Within ML-r²SCAN+rVV10 with HSE06 band edges, a La (001)/ZrO2 (111) (baddeleyite type) stack is found to have a Schottky barrier height for electrons of 0.68 eV. Within ML-r²SCAN, ReLi4H6 (C2/c) is found to have an effective mass of a hole (m*_h) of 5.2 m_0. Within ML-HSE, ammonium trifluoroberyllate (P2_1/c) is found to have an electronic part of the relative permittivity (ε_el) of 1.96. Within ML-r²SCAN, the (101) Be7Ti3Si2 surface (C2/m) is found to have a surface formation energy of 2.28 J m⁻². Within ML-r²SCAN+rVV10, P63/mmc Tm(0001) on P-6m2 WN(10-10) (remark: this method failed a lab check) is found to have a work of separation of 3.89 J m⁻². crystalline Ir3Mg in contact with a-ZrO2 was studied in ML-r²SCAN (remark: a learned potential made the glass; this method failed a lab check), where its effective work function (EWF) equals 4.47 eV. The (101) surface of ZrGaGeBiO7 (C2/c) (from the bulk band edges) was studied in ML-HSE, where its IP equals 7.42 eV. YGdH6O6 (Cmmm) was studied in ML-r²SCAN (remark: without LO-TO splitting), where its highest Γ-point phonon frequency equals 3775 cm^-1.